At the ML-r2SCAN+rVV10 with HSE06 band edges level, the rhombohedral KSmS2(10-14)/tetragonal Cu2ZnGeSe4(001) heterojunction (remark: 4f levels left out) shows a valence offset (film less substrate) of -1.21 eV.
At the ML-DFT-HSE06 level, In2AgAsSe2 in I-4m2 shows an electronic permittivity of 8.7.
At the ML-DFT-r2SCAN level, the (110) surface of Mg4ZnO5 in P-43m shows a surface energy of 1.48 J/m².
According to ML-DFT-r2SCAN, Sr2ZnCdPH2N in P4/nmm has a mean lattice thermal conductivity with one isotope of each element at 300 K by the Boltzmann equation in r2SCAN of 3.3 W/(m K).
According to ML-DFT-r2SCAN, S and Cr on each other's sites in Cr3S in I-42m (charge: 0) has an energy to exchange two nearby atoms of 2.51 eV.
At the ML-r2SCAN+rVV10 level, Au2GeV2Se4 in P3m1 shows a shear modulus of 28.2 GPa.
According to ML-r2SCAN+rVV10, KNaSb2S4 in C2 has an electron effective mass of 0.49 electron masses.
At the ML-HSE06 + SOC level, the In0.5625Ga0.4375As/In0.6875Ga0.3125As0.5625Sb0.4375 heterojunction, pseudomorphic on GaSb(001) (remark: this method failed a lab check) shows an electron barrier from the first layer into the second of 0.20 eV.
According to ML-r2SCAN, quasi-harmonic to first order, U3Si2 in P4/mbm has a mean linear thermal expansion at 300 K by r2SCAN of 9.5 10⁻⁶/K.
According to ML-DFT-r2SCAN, Mg2Po3Zr2O12 in P-1 has a static dielectric constant of 34.0.
At the ML-DFT-r2SCAN level, In3DyH4Se3S in P212121 shows a mean lattice thermal conductivity with one isotope of each element at 300 K by the Boltzmann equation in r2SCAN of 1.40 W/(m K).
According to ML-DFT-r2SCAN, ScSn2 on c-BN(110) has an interface energy of 2.71 J/m².